Surrogate-model predictions for materials that may not exist (not first-principles results).

Calculations on Fe3PbSi in R-3m with ML-r2SCAN yield a second-order elastic constant C33 of 168 GPa.
With ML-r2SCAN, we obtain for RhNi6Ge in Fmmm a solar absorptivity of the opaque material of 31 %.